Neural-network predictions for known or invented materials (not first-principles results).

compound & space group & functional & predicted band-gap deformation potential dE_g/d ln V [eV] \\
\hline
K$_2$Si$_7$As$_6$ & P2$_1$/m & ML-r2SCAN+rVV10 & 1.77 \\
Y2SnTe2Se2 & C2/m & ML-r2SCAN+rVV10 & 4.00 \\
Si9H14O4S & P-1 & ML-r2SCAN+rVV10 & 1.52 \\
C4H4AgF4N2NbTe & Cmce & ML-r2SCAN+rVV10 & 3.21 \\
SrNb$_2$O$_{11}$P$_2$ & R$\bar{3}$m & ML-r²SCAN & -1.36 \\
ordered Sr$_{0.75}$Ca$_{0.25}$SnO$_3$ & Pm & ML-r²SCAN & -10.78 \\
AlInRaTe$_4$ & P4/nbm & ML-r2SCAN+rVV10 & 1.05 \\
OsNaCsO$_4$ & I$\bar{4}$ & ML-r²SCAN & 0.29 \\
Bi$_2$SrBa$_3$Te$_9$ & P4$_2$/m & ML-r²SCAN & 1.25 \\
MnBaO$_4$ & I4$_1$/amd & ML-r2SCAN+U & 0.35 \\
Ba2TiO4 & Fd-3m & ML-r2SCAN+U & -2.31 \\
H$_{48}$Rh$_2$C$_{21}$N$_4$O$_3$ & P2$_1$ & ML-r2SCAN+rVV10 & -0.21 \\